Values estimated by a neural network for materials that may not exist (not calculations):

[ML-r2SCAN meta-GGA] Cr3Mn on a-Al2O3 (remark: a learned potential made the glass; this method failed a lab check): effective work function = 4.1 eV
[ML-r2SCAN meta-GGA] TcV on a-Al2O3 (remark: a learned potential made the glass): unrelaxed work of separation = 2.5 J/m²
[ML-r2SCAN meta-GGA] LaMnGe (space group I4/mmm), (001) surface: work function = 2.4 eV
[ML-HSE06 hybrid DFT] Sr2Zr3Sc6W2O23 (space group P1, triclinic): estimated band gap = 4.6 eV
[ML-r2SCAN meta-GGA] MgO-SiO2-TiO2 glass (43 mol% SiO2 and 13 mol% TiO2, balance MgO) (remark: a learned potential made the glass): formation energy = -3.0 eV/atom
[ML-r2SCAN meta-GGA] scandium yttrium oxide Sc3YO6 (space group Cmc21, orthorhombic): static dielectric constant = 21
[ML-r2SCAN+rVV10] C (space group P63/mmc, hexagonal), Ga in dilute solid solution: heat of solution from its element = 6.9 eV
[ML-r2SCAN meta-GGA] OsZr on a-Al2O3, with 7 interfacial O atoms per nm² (remark: a learned potential made the glass; this method failed a lab check): effective work function = 4.0 eV
[ML-HSE06 + SOC] junction between Si0.28125Ge0.71875 and Sn, coherently strained to (001)-oriented Si0.25Ge0.75 (remark: this method failed a lab check): electron barrier from the first layer into the second = 0.0 eV
[an ML model of the study of adsorption in HSE06 (starting from r2SCAN's structures)] LaHgGa (space group P63mc), (10-10) surface: adsorption energy of H by HSE06 = -0.6 eV
[ML-r2SCAN meta-GGA] strontium cobalt nitride Sr6CoN5 (space group P63/mcm, hexagonal): mean electron effective mass = 6 m_e
[ML-r2SCAN meta-GGA] V3Au2 (space group I4/mmm), Au and V on each other's sites, charge: 0: energy to exchange two nearby atoms = 0.9 eV
[ML-r2SCAN+rVV10 with HSE06 band edges] Fd-3m ZnGa2O4(110) on P-3m1 HfSe2(0001): valence offset (film less substrate) = -2.5 eV
[ML-r2SCAN with HSE06 band edges] YRh on CdTe(001) (remark: this method failed a lab check): electron barrier = 0.1 eV
[ML-r2SCAN+rVV10 with HSE06 band edges] film of Ba2Nb5O9 (001) on SrZnO2 (001) (remark: this method failed a lab check): electron barrier = 0.4 eV
[ML-r2SCAN with HSE06's shift] amorphous Si80Ta11Mg9 oxide (remark: a learned potential made the glass; this method failed a lab check): estimated Tauc gap = 5.5 eV